{"formula": "PdSn6Tc2", "sg": "Cm", "xc": "ML-r2SCAN", "estimated bandgap energy [eV]": 0.00}
{"formula": "CuGaSr(101)", "sg": "Pnma", "xc": "ML-r2SCAN", "work function [eV]": 2.23}
{"formula": "SrSi2O2N2", "sg": "C2", "case": "N vacancy", "xc": "ML-r2SCAN with HSE06 band edges", "remark": "further charges may be stable", "(1+/0) defect level above the top of the valence band [eV]": 3.67}
{"formula": "SrHf0.75Ti0.25O3/KTa0.5Nb0.5O3 on LaInO3(001)", "xc": "an ML model of a dielectric-dependent hybrid + SOC", "remark": "this method failed a lab check", "VBO (SrHf0.75Ti0.25O3 relative to KTa0.5Nb0.5O3) [eV]": -0.38}
{"formula": "β-AlInxGa1−xO3 (x = 0.25)/β-AlGaO3 heterojunction on β-Ga2O3(001)", "xc": "an ML model of a dielectric-dependent hybrid + SOC", "remark": "this method failed a lab check", "VBO (β-AlIn0.25Ga0.75O3 relative to β-AlGaO3) [eV]": -0.03}
{"formula": "Au3GaIr4(213)", "sg": "I4/mmm", "xc": "ML-RPBE", "DFT-RPBE adsorption energy E_ads of H [eV]": -0.41}
{"formula": "diplatinum silicide (112)/sodium bromide (100) stack", "xc": "ML-r2SCAN+rVV10 with HSE06 band edges", "remark": "this method failed a lab check", "φBn [eV]": 2.84}
{"formula": "CdCu2SSnTe3", "sg": "Cm", "case": "H_i", "xc": "ML-HSE06", "remark": "further charges may be stable", "(1+/0) defect level above the top of the valence band [eV]": 0.67}
{"formula": "Nb3Pt on CdS(0001)", "xc": "ML-r2SCAN with HSE06 band edges", "remark": "this method failed a lab check", "φBn [eV]": -0.20}
{"formula": "MgNb2S4", "sg": "R-3m", "xc": "ML-r2SCAN+rVV10", "B0 [GPa]": 74}
{"formula": "AsPTa", "sg": "Fmm2", "xc": "ML-r2SCAN+rVV10", "estimated bandgap energy [eV]": 0.00}
{"formula": "HfH2 on Si(001)", "xc": "ML-r2SCAN with HSE06 band edges", "remark": "this method failed a lab check", "φBn [eV]": 0.24}
{"formula": "Cs8Cu16InNb7Te32", "sg": "P1", "xc": "ML-r2SCAN+rVV10", "estimated bandgap energy [eV]": 0.88}
{"formula": "thallium (0001)/calcium tungstate (001) (scheelite type) stack", "xc": "ML-r2SCAN+rVV10", "remark": "this method failed a lab check", "W_sep [J/m²]": 0.33}
{"formula": "KxAg1−xNbO3 (x = 0.5)/lanthanum scandate heterojunction on KNbO3(001)", "xc": "an ML model of a dielectric-dependent hybrid + SOC", "remark": "this method failed a lab check", "CBO (LaScO3 relative to K0.5Ag0.5NbO3) [eV]": 3.16}
{"formula": "interface between Rh3W and a-ZrO2, with 2 O/nm² at the interface", "xc": "ML-r2SCAN", "remark": "a learned potential made the glass", "ideal work of separation with unrelaxed surfaces [J/m²]": 2.51}
{"formula": "C12H36Br8N6O2Pd3", "sg": "P-1", "xc": "ML-r2SCAN+rVV10", "electron band mass [m_0]": 4.0}
{"formula": "Ba0.5Ca0.5Hf0.25Ti0.75O3/lanthanum gallate heterojunction on SrHf0.5Ti0.5O3(001)", "xc": "an ML model of a dielectric-dependent hybrid + SOC", "remark": "this method failed a lab check", "CBO (LaGaO3 relative to Ba0.5Ca0.5Hf0.25Ti0.75O3) [eV]": 1.89}
{"formula": "Cl5K2Mn", "sg": "I4mm", "xc": "ML-r2SCAN+U", "remark": "without LO-TO splitting", "ω_max(Γ) [cm-1]": 352}
{"formula": "MnTi2(001)", "sg": "I4/mmm", "xc": "ML-RPBE", "ΔE_CO* (RPBE) [eV]": -3.30}
{"formula": "ordered BiSi0.5Sn1.5", "sg": "P-3m1", "xc": "ML-r2SCAN+rVV10", "estimated bandgap energy [eV]": 0.00}
{"formula": "YRh2CoN", "sg": "P4/mmm", "xc": "ML-HSE06", "estimated bandgap energy [eV]": 0.00}
{"formula": "a-Ti20.6Zr7.8Ta4.2O67.4", "xc": "ML-r2SCAN+rVV10", "remark": "a learned potential made the glass", "density [g/cm3]": 5.00}
{"formula": "NNbZr3(130)", "sg": "Cmcm", "xc": "an ML model of the study of adsorption in HSE06 (starting from r2SCAN's structures)", "energy of sulfur adsorption with the Heyd–Scuseria–Ernzerhof (HSE06) functional [eV]": -3.87}
{"formula": "Os3Ag on amorphous Al2O3", "xc": "ML-r2SCAN", "remark": "a learned potential made the glass; this method failed a lab check", "EWF [eV]": 4.24}
{"formula": "P3TcV2(0001)", "sg": "P-6m2", "xc": "ML-r2SCAN", "surface energy [J/m²]": 2.07}
{"formula": "In0.4375Al0.5625As0.8125Sb0.1875/Cd0.625Mg0.375Se0.9375Te0.0625 heterojunction on ZnTe(001)", "xc": "ML-HSE06 + SOC", "remark": "this method failed a lab check", "VBO (In0.4375Al0.5625As0.8125Sb0.1875 relative to Cd0.625Mg0.375Se0.9375Te0.0625) [eV]": 1.03}
{"formula": "amorphous arsenic-antimony-tellurium (24 at.% As, 12 at.% Sb and 64 at.% Te)", "xc": "ML-r2SCAN+D3", "remark": "a learned potential made the glass", "estimated energy gap excluding band tails [eV]": 0.93}
{"formula": "V(110) on CaWO4(001) (scheelite structure)", "xc": "ML-r2SCAN+rVV10 with HSE06 band edges", "φBn [eV]": 1.13}
{"formula": "PSc", "sg": "Cmcm", "xc": "ML-r2SCAN", "unscreened plasma frequency [eV]": 2.18}
{"formula": "Mg2O3Zn", "sg": "Cmc2_1", "xc": "ML-r2SCAN", "remark": "without LO-TO splitting", "ω_max(Γ) [cm-1]": 577}
{"formula": "FFeLiO4S(11-1)", "sg": "C2/c", "case": "from the bulk band edges", "xc": "ML-HSE06", "ionization potential (IP) [eV]": 6.19}